Approximate values from a learned model for materials that may not exist (not simulated directly):

With ML-r²SCAN, we obtain for IrCa<sub>3</sub> (space group #62) a vibrational free energy (600 K) of -195 meV/atom.
Calculations on LaCdPO (space group #166) with ML-r2SCAN+rVV10 yield a vibrational free energy (600 K) of -137 meV/atom.
Calculations on SrMg<sub>4</sub>Te<sub>5</sub> (space group #63) with ML-r2SCAN+rVV10 yield a vibrational free energy (600 K) of -205 meV/atom.
With ML-r²SCAN, we obtain for K2Ba11C4N24 (space group P212121) a vibrational free energy (600 K) of -74 meV/atom.
Calculations on Fe<sub>3</sub>ZnN (space group #221) with ML-r²SCAN yield a vibrational free energy (600 K) of -96 meV/atom.
Calculations on KSr<sub>3</sub>SbO<sub>6</sub> (space group #167) with ML-r²SCAN yield a vibrational free energy (600 K) of -84 meV/atom.
With ML-r2SCAN+U+rVV10, we obtain for KVBr<sub>3</sub> (space group #194) a vibrational free energy (600 K) of -225 meV/atom.
Calculations on SiIn<sub>3</sub> (space group #62) with ML-r²SCAN yield a vibrational free energy (600 K) of -228 meV/atom.
With ML-r2SCAN+rVV10, we obtain for Ga<sub>5</sub>O<sub>6</sub> (space group #14) a vibrational free energy (600 K) of -53 meV/atom.
Calculations on MgCd<sub>2</sub>Se<sub>3</sub> (space group #44) with ML-r2SCAN+rVV10 yield a vibrational free energy (600 K) of -193 meV/atom.
With ML-r²SCAN, we obtain for Zr<sub>2</sub>O (space group #65) a vibrational free energy (600 K) of -95 meV/atom.
Calculations on BaBiFeO<sub>4</sub> (space group #11) with ML-r²SCAN yield a vibrational free energy (600 K) of -108 meV/atom.
Calculations on C<sub>6</sub>H<sub>9</sub>ClN<sub>2</sub>O<sub>2</sub> (space group #15) with ML-r²SCAN yield a vibrational free energy (600 K) of 140 meV/atom.
Calculations on LaPd<sub>3</sub>Co<sub>4</sub>O<sub>12</sub> (space group #14) with ML-r2SCAN+U yield a vibrational free energy (600 K) of -32 meV/atom.
Calculations on Sm<sub>3</sub>Au<sub>3</sub>Bi<sub>4</sub> (space group #220) with ML-r2SCAN+rVV10 yield a vibrational free energy (600 K) of -252 meV/atom.
Calculations on Mn<sub>3</sub>In (space group #194) with ML-r²SCAN yield a vibrational free energy (600 K) of -168 meV/atom.
Calculations on Cs4MgBi2 (space group Pbca) with ML-r2SCAN+rVV10 yield a vibrational free energy (600 K) of -308 meV/atom.
Calculations on LaY<sub>3</sub>Ta<sub>4</sub>Ti<sub>4</sub>O<sub>24</sub> (space group #14) with ML-r²SCAN yield a vibrational free energy (600 K) of -43 meV/atom.
With ML-r²SCAN, we obtain for Rb<sub>2</sub>PdF<sub>6</sub> (space group #186) a vibrational free energy (600 K) of -130 meV/atom.
Calculations on Zn2GeO4 (space group P21/c) with ML-r²SCAN yield a vibrational free energy (600 K) of -54 meV/atom.
With ML-r2SCAN+rVV10, we obtain for Lu<sub>2</sub>In<sub>4</sub>Si<sub>2</sub>Te<sub>3</sub>Se<sub>2</sub> (space group #122) a vibrational free energy (600 K) of -206 meV/atom.
Calculations on Cu<sub>2</sub>MgSiO<sub>4</sub> (space group #121) with ML-r²SCAN yield a vibrational free energy (600 K) of -50 meV/atom.
With ML-r2SCAN+rVV10, we obtain for In<sub>2</sub>SnTe (space group #63) a vibrational free energy (600 K) of -263 meV/atom.
With ML-r2SCAN+rVV10, we obtain for Ba<sub>2</sub>ZnBiSb (space group #36) a vibrational free energy (600 K) of -257 meV/atom.